Calculated results with some random noise added

* monoclinic hafnium oxide in P21/c, complex of a Sc substitutional on Hf and a W substitutional on Hf (Sc(Hf)–W(Hf)): approximate HSE06 complex binding energy (Sc(Hf)^{-} + W(Hf)^{0} -> (Sc(Hf)-W(Hf))^{-}, positive = bound) -0.22 eV